Surrogate-model predictions

monoclinic HfO2, K_Hf-Sn_Hf pair by surrogate HSE06 => binding energy in the neutral charge state 0.58 eV
3C-SiC in F-43m, interstitial Mn atom immediately neighbouring an extra O atom between lattice sites by estimated HSE06 (remark: shallow levels aren't counted) => position of the +3/+2 level above the VBM 0.04 eV